Surrogate-model predictions

orthorhombic Si2N2O, Ga on the O sublattice and one W atom in place of a host Si atom on neighbouring sites | ML-HSE06 | complex binding energy, Ga_O(-2) + W_Si(-1) → Ga_O–W_Si(-3) 1.2 eV
α-Al2O3, Zr on Al's site next to interstitial Ni | ML-estimated HSE06 | binding energy (positive if they attract) (Zr_Al(-1) + Ni_i(-1) → Zr_Al–Ni_i(-2)) 1.33 eV
LaAlO3 [R-3c], -1 state of interstitial H atoms, rhombohedral | ML-r2SCAN | rate-limiting migration barrier 1 eV
monoclinic HfO2 [P21/c], F on O's site next to Re on Hf's site | ML-estimated HSE06 (remark: shallow levels aren't counted) | transition level above valence band (+3/+2) 2.35 eV
β-Ga2O3, K on the Ga site paired with a C atom at an interstitial site | ML-HSE06 | neutral complex dissociation energy 5.14 eV
Y2O3, interstitially diffusing Te carrying total charge +2, bixbyite | ML-predicted r2SCAN | migration energy 1.47 eV
crystalline InGaZnO4, with Ga and Zn ordered in rows, extra, interstitial O atom beside a Ga vacancy | ML-HSE06 | binding energy (positive if they attract) (v_Ga(0) + O_i(+1) → v_Ga–O_i(+1)) 2.19 eV
monoclinic ZrO2 [P21/c], As_Zr-Re_Zr complex | estimated HSE06 (remark: shallow levels aren't counted) | transition level above valence band (+3/+2) 2.72 eV
hexagonal La2O3 [P-3m1], C at a site normally held by La adjacent to a vacancy left by a missing O atom | ML-HSE06 (remark: shallow levels aren't counted) | transition level for -3/-4 relative to the VBM 4.57 eV
4H-SiC [P63mc], extra Li atom between lattice sites directly beside interstitial N | surrogate HSE06 | reaction energy gain for Li_i(+1) + N_i(-1) → Li_i–N_i(0) 1.93 eV
wurtzite ZnO, Zr_Zn with a neighbouring V_Zn, q = 0 | estimated HSE06 | long-range migration barrier 1.52 eV
bulk 2H-WSe2, S_Se-Zr_W pair | ML-estimated HSE06 | binding energy (Fermi level at mid-gap) 0.11 eV
CaF2, Ge_int^0, fluorite-type | estimated r2SCAN | rate-limiting migration barrier 0.73 eV
GeO2, +1 state of the interstitial B atom, rutile | ML-r2SCAN | migration barrier 1.29 eV
hexagonal BN, nearest-neighbour pair of C on the N sublattice and Nb occupying one B site | ML-estimated HSE06 (remark: shallow levels aren't counted) | thermodynamic 0/-1 level above the valence band 4.14 eV
zinc-blende SiGe [F-43m], nearest-neighbour pair of a single Ga atom replacing Si and the C_Ge substitutional defect, an ordered alloy | ML-estimated HSE06 | complex binding energy with E_F at the conduction band's bottom 0.35 eV
diamond cubic Si [Fd-3m], Cl atom at an interstitial site paired with a Fe atom at an interstitial site | ML-HSE06 | energy gain upon Cl_i(+1) + Fe_i(+1) → Cl_i–Fe_i(+2) 0.01 eV
bixbyite In2O3, mobile interstitial B in the +1 charge state | ML-estimated HSE06 | migration energy 1.7 eV
wurtzite AlN [P63mc], Fe substituting for Al paired with a Fe atom occupying an Al site | estimated HSE06 (remark: shallow levels aren't counted) | -1/-2 transition level relative to the CBM (downward) 1.61 eV
HfZrO4 [Pc], Y_Zr substitutional defect with Mn at a site normally held by Zr as its nearest neighbour, an ordered alloy | ML-estimated HSE06 (remark: shallow levels aren't counted) | transition level above valence band (0/-1) 1.25 eV
β-Si3N4, 1NN complex of substitutional Ag on the Si site with Hf at a site normally held by Si | surrogate HSE06 (remark: shallow levels aren't counted) | transition level above valence band (-2/-3) 2.94 eV
tetragonal SrTiO3 [I4/mcm], Si substituting for Sr directly beside substitutional Nb on the Sr site | ML-HSE06 (remark: shallow levels aren't counted) | transition level below conduction band (+5/+4) 1.01 eV
alpha-quartz SiO2 [P3221], Be on the Si sublattice immediately neighbouring the Nb-on-Si substitution | ML-estimated HSE06 (remark: shallow levels aren't counted) | energy of the -1/-2 transition above the valence band top 6.81 eV
C [Fd-3m], Be on C's site next to interstitial vanadium (V, which isn't a vacancy) | ML-HSE | complex binding energy for Be_C^{1-} + vanadium_i^{2+} → (Be_C-vanadium_i)^{1+} (positive means attraction) 5.25 eV
HfSiO4 [I41/amd], migration of interstitial Co, zircon-type, charge +3 | ML-predicted r2SCAN | migration enthalpy 1.1 eV
wurtzite GaN, gallium atom at an interstitial site beside rhenium on the gallium site | ML-HSE06 | binding energy (positive if they attract) (Fermi level at the valence band's top) -2.81 eV
zinc-blende GaP, Si occupying one Ga site directly beside B substituting for Ga | ML-estimated HSE06 | pair binding energy at total charge +1 -0.04 eV
zinc-blende AlAs [F-43m], B on Al's site next to interstitial Cr | ML-estimated HSE06 | binding energy (positive if they attract) (Fermi level at the conduction band's bottom) 0.29 eV
zircon, ZrSiO4, nearest-neighbor pair of tungsten at a zirconium site and nitrogen replacing an oxygen atom | estimated HSE06 | E_B (neutral) 2.67 eV
rock-salt MgO, +3 state of Cl_O bound to a nearest-neighbour O vacancy | ML-estimated r2SCAN | diffusion barrier 2.3 eV